At the ML-r²SCAN+rVV10 level, ZrSiS/monolayer h-BN shows a unrelaxed work of separation of 0.3 J/m².
At the ML-r²SCAN+rVV10 level, Bi(011̄2)/monolayer phosphorene shows a unrelaxed work of separation of 0.4 J/m².
At the ML-r²SCAN+rVV10 level, HfN(100)/monolayer arsenene shows a unrelaxed work of separation of 1.7 J/m².
At the ML-r²SCAN+rVV10 level, VSe₂/monolayer BiOBr shows a unrelaxed work of separation of 0.2 J/m².
According to ML-r²SCAN+rVV10, TiSe₂/monolayer h-BN has a unrelaxed work of separation of 0.3 J/m².
According to ML-r²SCAN+rVV10, IrO₂(110)/monolayer MoS₂ has a unrelaxed work of separation of 0.5 J/m².
According to ML-r²SCAN+rVV10, HfTe₂/monolayer MoTe₂ has a unrelaxed work of separation of 0.3 J/m².
According to ML-r²SCAN+rVV10, Mg(0001)/monolayer GaS has a unrelaxed work of separation of 0.2 J/m².
At the ML-r²SCAN+rVV10 level, Ni(100)/monolayer Sb₂Te₃ shows a unrelaxed work of separation of 2.7 J/m².
At the ML-r²SCAN+rVV10 level, V(110)/monolayer phosphorene shows a unrelaxed work of separation of 5.7 J/m².
According to ML-r²SCAN+rVV10, monolayer TiS3 on NbS2 has a unrelaxed work of separation of 0.3 J/m².
At the ML-r²SCAN+rVV10 level, Os(0001)/monolayer GeSe shows a unrelaxed work of separation of 2.5 J/m².
At the ML-r²SCAN+rVV10 level, Sb(0001)/monolayer GeSe shows a unrelaxed work of separation of 0.4 J/m².
At the ML-r²SCAN+rVV10 level, monolayer SnS2 on In(001) shows a unrelaxed work of separation of 0.9 J/m².
At the ML-r²SCAN+rVV10 level, NiSi₂(111)/monolayer antimonene shows a unrelaxed work of separation of 0.8 J/m².
According to ML-r²SCAN+rVV10, Al(111)/monolayer SnS₂ has a unrelaxed work of separation of 6.7 J/m².
According to ML-r²SCAN+rVV10, monolayer WSSe (Se side down) on Rh(111) has a unrelaxed work of separation of 1.2 J/m².
According to ML-r²SCAN+rVV10, Nb(100)/monolayer ZrS₂ has a unrelaxed work of separation of 3.4 J/m².
According to ML-r²SCAN+rVV10, Ru(101̄1)/monolayer SnS has a unrelaxed work of separation of 3.2 J/m².
According to ML-r²SCAN+rVV10, Os(101̄0)/monolayer SnO has a unrelaxed work of separation of 2.4 J/m².
According to ML-r²SCAN+rVV10, TaSe₂/monolayer GeS has a unrelaxed work of separation of 0.3 J/m².
According to ML-r²SCAN+rVV10, Ir(111)/monolayer ZrS₂ has a unrelaxed work of separation of 1.7 J/m².
At the ML-r²SCAN+rVV10 level, Sn(100)/monolayer MoSi₂N₄ shows a unrelaxed work of separation of 0.3 J/m².
At the ML-r²SCAN+rVV10 level, Nb₂CS₂/monolayer TiS₃ shows a unrelaxed work of separation of 0.3 J/m².